Surrogate-model predictions

According to ML-r2SCAN+rVV10, P6<sub>3</sub>/mmc MoTe<sub>2</sub>(0001)/I4/mmm K<sub>2</sub>UO<sub>4</sub>(001) has a work per unit area to separate the interface into two free surfaces of 0.27 J/m2.

According to ML-r2SCAN+rVV10, Fd-3m LaRh<sub>2</sub>(100)/I4/mmm TiAl<sub>3</sub>(001) has a work per unit area to separate the interface into two free surfaces of 4.18 J/m2.

According to ML-r2SCAN+rVV10, Fm-3m Au(111)/Fm-3m TbTe(100) has a work per unit area to separate the interface into two free surfaces of 1.67 J/m2.

At the ML-r2SCAN+rVV10 level, the Pt<sub>3</sub>Sn(111)–NbN(110) interface (remark: this method has passed no lab check, and failed one on pairs that react) shows a reversible work per unit area to separate the interface into two free surfaces of 3.27 J/m2.